# ML estimates for possibly hypothetical materials (not simulated directly)

F4 K1 Lu1 in P4/nbm by ML-r2SCAN, of the electrons alone, at long wavelengths → linear birefringence 0.022
Sr$_2$SnOF$_6$ in Cc by ML-r2SCAN shifted to the HSE06 gap → birefringence (λ = 589 nm) 0.031
Sr4Sc3Si6Bi13 in I4mm by ML-r2SCAN+rVV10 → second-order elastic constant C$_{33}$ 68 GPa
SrLa$_6$In$_5$ in Immm by ML-DFT (r2SCAN) → root-mean-square Fermi velocity 2.33 ×10⁵ m/s
Cr$_3$MoO$_{12}$ in P2$_1$/c by ML-DFT (r2SCAN) → frequency of the strongest IR mode 731 1/cm
CaTi$_2$TeO$_8$ in Cmmm by ML-DFT (r2SCAN) → second-order elastic constant C$_{33}$ 408 GPa
Bi$_2$CuYSe$_5$ in Cmc2$_1$ by ML-r2SCAN+SOC → valence-band spin-splitting energy 1.70 meV
HfZn2SnGeO8 in P-1, at 300 K by ML-DFT (r2SCAN) → median phonon MFP for thermal transport 58 nm